{"compound": "a-S9Sb28Se63", "method": "ML-r2SCAN with HSE06's shift", "remark": "a learned potential made the glass; this method failed a lab check", "predicted Tauc gap [eV]": 1.2}
{"compound": "TaN(100) contact to 1L WSi2N4", "method": "ML-r2SCAN+rVV10 with HSE06 band edges", "remark": "this method failed a lab check", "electron barrier [eV]": 0.1}
{"compound": "P63/mmc Co(0001)/R-3m SrNiF6(11-20) interface", "method": "ML-r2SCAN+rVV10 with HSE06 band edges", "remark": "this method failed a lab check", "electron barrier [eV]": 0.5}
{"compound": "Sr2As2O7", "space_group": "C2/m", "method": "ML-PBE0", "predicted band gap [eV]": 6.3}
{"compound": "KPdUSe3", "space_group": "Pna21, #33", "system": "(010) face", "method": "ML-r2SCAN+rVV10", "surface energy [J/m2]": 0.4}
{"compound": "PbZrxGe1−xO3 (x = 0.75)/SrHfO3, (001) orientation, at the in-plane lattice constant of SrHf0.5Sn0.5O3", "method": "an ML model of a dielectric-dependent hybrid + SOC", "remark": "this method failed a lab check", "electron barrier from the first layer into the second [eV]": 1.9}
{"compound": "Ta4W3Mn", "space_group": "R3, #146", "method": "ML-r²SCAN", "plasma frequency [eV]": 4.1}
{"compound": "Re", "space_group": "P63/mmc, #194", "system": "iridium dissolved at low concentration", "method": "ML-r²SCAN", "heat of solution from its element [eV]": -0.7}
{"compound": "W4Ni2C", "space_group": "P2/m, #10", "method": "ML-r²SCAN", "bulk modulus [GPa]": 304}
{"compound": "Rh2O3(II)", "system": "hydrogen at an interstitial site (H(i))", "method": "ML-HSE", "remark": "further charges may be stable", "transition level above valence band (+1/0) [eV]": 2.0}
{"compound": "NiNb3F18", "space_group": "Cc, #9", "method": "ML-HSE", "predicted band gap [eV]": 3.1}
{"compound": "amorphous Sb26Zn46Se28", "method": "ML-r2SCAN+rVV10", "remark": "a learned potential made the glass", "Young's modulus [GPa]": 46}
{"compound": "K2SbAs", "space_group": "Pc", "system": "Ga on As's site", "method": "ML-r2SCAN+rVV10 with HSE06 band edges", "remark": "further charges may be stable", "transition level above valence band (+1/0) [eV]": 0.2}
{"compound": "NbIr on a Ga2AsSb(001) substrate", "method": "ML-r2SCAN with HSE06 band edges", "remark": "this method failed a lab check", "electron barrier [eV]": 0.1}
{"compound": "ZrSe3", "space_group": "P21/m, #11", "system": "selenium vacancy hopping, path: the easiest", "method": "ML-HSE06 on a learned potential's paths", "migration barrier [eV]": 1.3}
{"compound": "RbSnP", "space_group": "P4/nmm, #129", "method": "ML-r2SCAN+rVV10 and HSE06", "electronic permittivity": 7.3}